Mn2CrCo3Bi2O16 [Cmmm]; ML-r2SCAN+U (remark: without LO-TO splitting); highest zone-center phonon frequency 723 cm-1
Ba3P4 [Fdd2, orthorhombic]; ML-r2SCAN+rVV10 (remark: without LO-TO splitting); highest zone-center phonon frequency 405 cm-1
Sr2RhHfO6 [C2/m]; ML-DFT-r2SCAN (remark: without LO-TO splitting); highest zone-center phonon frequency 806 cm-1
BaAlPtS6 [P312, trigonal]; ML-DFT-r2SCAN (remark: without LO-TO splitting); highest zone-center phonon frequency 430 cm-1